Machine-learning estimates, not calculations

Calculations on Lu occupying one Hf site and the Hf vacancy side by side in o-HfO2 in Pca21 with ML-predicted HSE06 yield a defect-pair binding energy for Lu_Hf(-1) + v_Hf(-4) → Lu_Hf–v_Hf(-5) of -0.48 eV. With estimated HSE06, we obtain for Sb on Si's site next to interstitial K in diamond cubic Si in Fd-3m a fixed-charge binding energy (q = 0) of -0.12 eV. With ML-estimated HSE06, we obtain for one N atom in an interstitial position as a nearest neighbour of Ga at a site normally held by Si in 4H-SiC a reaction energy gain for Ga_Si(-1) + N_i(+1) → Ga_Si–N_i(0) of 0.85 eV. Calculations on S on O's site next to a vacancy of O in bixbyite In2O3 in Ia-3 with surrogate HSE06 yield a complex binding energy with E_F at the conduction band's bottom of 0.46 eV. Calculations on an interstitial Li atom as a nearest neighbour of P substituting for Al in rhombohedral LaAlO3 with ML-estimated HSE06 yield a binding energy of the neutral pair of 0.58 eV. Calculations on an extra H atom between lattice sites in the first coordination shell of the N interstitial in quartz-type GeO2 with estimated HSE06 yield a binding energy at E_F = the conduction band's bottom of 2.13 eV. Calculations on Al on Ga's site next to interstitial Ni in beta-Ga2O3 with ML-estimated HSE06 yield a binding energy (positive if they attract) (Al_Ga(0) + Ni_i(+1) → Al_Ga–Ni_i(+1)) of -0.02 eV. With ML-HSE06, we obtain for Fe at a site normally held by Al directly beside the Fe-on-Al substitution in wurtzite AlN an energy released by the reaction Fe_Al(0) + Fe_Al(0) → Fe_Al–Fe_Al(0) of 0.2 eV. With ML-estimated HSE06, we obtain for a complex of a Be_Zn substitution and antimony at a zinc site in crystalline InGaZnO4, with Ga and Zn ordered in rows a binding energy evaluated at mid-gap of 0.27 eV. Calculations on a Re atom occupying a Mo site next to an extra, interstitial Li atom in bulk 2H-MoS2 with estimated HSE06 yield a binding energy in the neutral charge state of -0.05 eV. Calculations on the Sn_Ga-Co_i pair in zinc-blende GaAs in F-43m with ML-estimated HSE06 yield an energy released by the reaction Sn_Ga(+1) + Co_i(+1) → Sn_Ga–Co_i(+2) of -0.41 eV. Calculations on a P atom occupying a N site next to an O atom at an interstitial site in wurtzite GaN in P63mc with ML-HSE06 yield a binding energy for P_N(+1) + O_i(+1) + h⁺ → P_N–O_i(+3) of 2.08 eV. With ML-predicted HSE06, we obtain for the Ca_Ti-Si_Ti pair in rutile TiO2 an energy released by the reaction Ca_Ti(0) + Si_Ti(0) → Ca_Ti–Si_Ti(0) of 0.54 eV. Calculations on Lu on In's site next to Zn on In's site in In0.5Ga0.5As, with In and Ga in alternate (001) planes (the real alloy is mostly random) with surrogate HSE06 yield a complex binding energy for total charge -1 of -0.01 eV. Calculations on the C_Zn-La_Zn pair in B4 ZnO with ML-estimated HSE06 yield a complex binding energy, C_Zn(0) + La_Zn(+1) → C_Zn–La_Zn(+1) of 0.84 eV. Calculations on the Zr vacancy beside a W atom occupying a Zr site in HfZrO4 in Pc (an ordered alloy) with ML-estimated HSE06 yield a pair binding energy (W_Zr(+2) + v_Zr(-4) → W_Zr–v_Zr(-2)) of 1.81 eV.